Machine-learning estimates for possibly hypothetical materials (not first-principles results)

ML-PBEsol+U gives Ba4CuF10 (space group P42/mnm) a total infrared intensity of 3290 km/mol.
ML-r2SCAN meta-GGA gives Ra4Cd3F14 (space group #189) an elastic constant (C11) of 101 GPa.
ML-r2SCAN meta-GGA gives the (110) facet of germanium disulfide (GeS2) (space group #122) a filled surface states above valence top of 0.41 eV.
ML-r2SCAN+rVV10 predicts that BiH3 (space group #148) has a hydrostatic bulk modulus of 14 GPa.
ML-HSE06 with spin–orbit coupling gives In0.25Al0.75As0.4375Sb0.5625/In0.1875Al0.8125As0.5Sb0.5 on In0.9375Ga0.0625As(110) a predicted second layer's gap of 1.5 eV.
ML-r2SCAN meta-GGA gives ZrSi2O6 (space group #15) (evaluated at temperature T = 300 K) a lattice thermal diffusivity of 4 mm²/s.
ML-r2SCAN+rVV10 predicts that LiCd2Mg2AlS6 (space group #62) has a cohesive energy of 3.8 eV/atom.
ML-r2SCAN meta-GGA predicts that CaBaAuZn (space group #216) has a mean interband ε2 from 800 to 2500 nm of 23.